Machine-learning estimates, not calculations

Calculations on substitutional Ta on the Ga sublattice next to interstitial N in hexagonal GaN with ML-estimated HSE06 yield an energy released by the reaction Ta_Ga(+1) + N_i(-1) → Ta_Ga–N_i(0) of 1.86 eV.
Calculations on the Fe_Zr-Sr_Hf pair in Hf0.5Zr0.5O2 in hafnia's polar orthorhombic form, with Hf and Zr in alternate (001) planes with surrogate HSE06 yield a binding energy (positive if they attract) (between neutral defects) of 0.84 eV.
With ML-HSE06, we obtain for Ta on Hf's site next to W on Hf's site in polar orthorhombic HfO2 a binding energy (positive if they attract) (Ta_Hf(-2) + W_Hf(-3) → Ta_Hf–W_Hf(-5)) of 0.1 eV.
With ML-estimated HSE06, we obtain for the nearest-neighbour pair of the C-on-Ga substitution and Hf at a site normally held by Ga in beta-Ga2O3 (C2/m) a binding energy (positive if they attract) (Fermi level at the conduction band's bottom) of 0.39 eV.